Compound	Symmetry	Method	Result
BaCuZnGa	Pna21	ML-DFT (r2SCAN)	reflectance at a wavelength of 633 nm 54.4 %
Sc6YSb2Te3	C2/m, #12	ML-r²SCAN+rVV10	volume-specific absorption cross-section σ_abs/V of a small sphere in H₂O (700–1350 nm) 11.1 μm²/μm³